Estimates for ideal, clean interfaces

With estimated r2SCAN+rVV10, we obtain for the CsCl-type YbIn(111)/cubic Li2S(111) interface (remark: this method failed a lab check: work of separation) a work of separation of 0.7 J/m².

Calculations on a K(110) coating on ZnAl2O4(001) with estimated r2SCAN+rVV10 (remark: this method failed a lab check: a work of adhesion's change between two substrates) yield a work of separation of 0.87 J/m².

With estimated r2SCAN+rVV10, we obtain for the cubic YZn(110)/tetragonal CoPt(101) interface a work of separation of 3.7 J/m².

Calculations on the tetragonal MoSi2(001)/fcc Co(100) interface with estimated r2SCAN+rVV10 yield a work of separation of 4.07 J/m².

Calculations on Ag(001) on Sc-ended ScB2(11−21) (aluminium diboride structure) with estimated r2SCAN+rVV10 (remark: this method has passed no lab check, and failed one on pairs that react) yield a work of separation of 1.84 J/m².

With estimated r2SCAN+rVV10, we obtain for the orthorhombic SrRuO3(010)/orthorhombic SrNbO3(100) interface a work of separation of 3.14 J/m².

With estimated r2SCAN+rVV10, we obtain for the cubic Mo3Ga(111)/hexagonal Hf2S(10-10) interface a work of separation of 3.12 J/m².

Calculations on Fm-3m LaSe(100) on P-3m1 Ag2F(01-11) with estimated r2SCAN+rVV10 yield a work of separation of 2.17 J/m².

Calculations on the fcc Pb(100)/tetragonal ZnSnP2(110) interface with estimated r2SCAN+rVV10 (remark: this method failed a lab check: work of separation) yield a work of separation of 0.82 J/m².

Calculations on the cubic Cu3Au(100)/trigonal La2O3(01-11) interface with estimated r2SCAN+rVV10 (remark: this method failed a lab check: work of separation) yield a work of separation of 1.12 J/m².

With estimated r2SCAN+rVV10, we obtain for Fd-3m YRh2(110) on Pm-3m Cu3Au(110) a work of separation of 3.86 J/m².

Calculations on the tetragonal Y2BiO2(101)/cubic LaH2(111) interface with estimated r2SCAN+rVV10 yield a work of separation of 1.65 J/m².

Calculations on the tetragonal NbP(001)/cubic Ag2O(100) interface with estimated r2SCAN+rVV10 (remark: this method failed a lab check: work of separation) yield a work of separation of 4.5 J/m².

With estimated r2SCAN+rVV10, we obtain for P63/mmc Ru(10-10) on Im-3m K(110) a work of separation of 1.43 J/m².

With estimated r2SCAN+rVV10, we obtain for the hexagonal LaCu2(10-11)/orthorhombic RuSb2(010) interface (remark: this method failed a lab check: work of separation) a work of separation of 1.88 J/m².

Calculations on Im-3m Nb(111) on R-3m NiCl2(0001) with estimated r2SCAN+rVV10 (remark: this method failed a lab check: work of separation) yield a work of separation of 0.68 J/m².

Calculations on a Cu(001) coating on Sr-terminated SrZrO3(010) with estimated r2SCAN+rVV10 (remark: this method failed a lab check: a work of adhesion's change between two substrates) yield a work of separation of 1.03 J/m².

With estimated r2SCAN+rVV10, we obtain for the CsCl-type ThTe(111)/ilmenite-type CaSnO3(0001) interface (remark: this method failed a lab check: work of separation) a work of separation of 1.96 J/m².

Calculations on R-3m Bi(0001) on Fm-3m HfN(100) with estimated r2SCAN+rVV10 yield a work of separation of 0.96 J/m².

With estimated r2SCAN+rVV10, we obtain for a K(110) coating on rutile-structured GeO2(100) (remark: this method failed a lab check: a work of adhesion's change between two substrates) a work of separation of 1.11 J/m².

With estimated r2SCAN+rVV10, we obtain for the zircon-type ZrSiO4(100)/tetragonal YPO4(100) interface a work of separation of 2.12 J/m².

With estimated r2SCAN+rVV10, we obtain for a Sr(111) coating on Ta3N5(011) (remark: this method failed its lab check) a work of separation of 2.11 J/m².

With estimated r2SCAN+rVV10, we obtain for the β-TeO3(0001)/rhombohedral InF3(11-20) interface a work of separation of 1.23 J/m².

With estimated r2SCAN+rVV10, we obtain for the monoclinic Ni3Sn4(100)/hexagonal NbSe2(0001) interface a work of separation of 1.49 J/m².

With estimated r2SCAN+rVV10, we obtain for the rhombohedral RbLaO2(0001)/hexagonal Si3N4(0001) interface a work of separation of 0.93 J/m².

Calculations on the hexagonal WS2(0001)/orthorhombic AlO2H(100) interface with estimated r2SCAN+rVV10 yield a work of separation of 0.24 J/m².

With estimated r2SCAN+rVV10, we obtain for the tetragonal Ba3TiS5(001)/cubic CsF(100) interface a work of separation of 0.58 J/m².

Calculations on the hexagonal MgB2(10-11)/hexagonal LaCu2(10-11) interface with estimated r2SCAN+rVV10 yield a work of separation of 2.27 J/m².

Calculations on the tetragonal CoPt(101)/tetragonal GeO2(101) interface with estimated r2SCAN+rVV10 (remark: this method failed a lab check: work of separation) yield a work of separation of 1.92 J/m².

Calculations on the hexagonal Zr3Al3C5(0001)/L21 Co2FeAl(111) interface with estimated r2SCAN+rVV10 yield a work of separation of 3.19 J/m².

Calculations on Fd-3m MgCu2(110) on Pm-3m ScRh3(111) with estimated r2SCAN+rVV10 yield a work of separation of 3.3 J/m².

Calculations on a Co(0001) coating on tetragonal zirconia-structured HfO2(101) with estimated r2SCAN+rVV10 (remark: this method failed a lab check: a work of adhesion's change between two substrates) yield a work of separation of 1.41 J/m².